Rough figures, taken from calculations and perturbed at random

alpha-quartz SiO2 (P3221), Hf_Si-F_i complex by approximate HSE06 (remark: Hf_Si–F_i(+1) can rearrange into a lower defect; Hf_Si–F_i can rearrange into a lower defect; the host may rearrange around Hf_Si–F_i(+1); F_i(+1) can rearrange into a lower defect; F_i can rearrange into a lower defect) => binding energy of the pair in charge state +1 0.4 eV
wurtzite AlN, V_Al-H_i complex by approximate HSE06 (remark: v_Al can rearrange into a lower defect) => defect-pair binding energy for v_Al(-1) + H_i(+1) → v_Al–H_i(0) 3.77 eV
wurtzite ZnO, S on O's site next to interstitial H by approximate HSE06 => binding energy (attraction positive) for S_O(0) + H_i(+1) → S_O–H_i(+1) 0.39 eV
HfZrO4 (Pc), Y substituting for Hf next to a H_i interstitial, an ordered alloy by approximate HSE06 => pair binding energy (Y_Hf(-1) + H_i(+1) → Y_Hf–H_i(0)) 0.29 eV